Within ML-r2SCAN with HSE06 band edges, TiCu<sub>2</sub>Al in contact with GaN(10-10) (remark: this method failed a lab check) is found to have an n-type barrier height of 0.66 eV. Within ML-r2SCAN+rVV10, Na3LaY2Se6 in C2/m is found to have an electron effective mass m* of 0.56 m_e. Within ML-DFT-r2SCAN, LaTaO4 in Pbca is found to have an electronic contribution to the dielectric constant of 4.69. a (010)-oriented orthorhombic AlGa<sub>2</sub>P<sub>3</sub> surface in Pmn2<sub>1</sub> was studied in an ML model of the study of adsorption in HSE06+D4 (starting from r2SCAN+rVV10's structures), where its HSE06-D4 E<sub>ad</sub> of S equals -0.03 eV.